Machine-learning estimates, not calculations

We ran ML-r2SCAN+rVV10 on Fm-3m YP(100) grown on Fm-3m PrN(100) (remark: this method failed a lab check: work of separation) and found that its interfacial work of separation is 0.91 J m-2.
We ran ML-r2SCAN+rVV10 on P63/mmc Ho(10-10) on Pmc21 AlInN2(100) [wurtzite (11-20)] (remark: this method failed a lab check: work of separation) and found that its interfacial work of separation is 3.04 J m-2.
We ran ML-r2SCAN+rVV10 on P63mc CdS(10-10) grown on Pnma Sr2Sn(101) and found that its interfacial work of separation is 1.39 J m-2.
We ran ML-r2SCAN+rVV10 on Fd-3m HfMo2(110) grown on Fd-3m LuIr2(110) and found that its interfacial work of separation is 6.28 J m-2.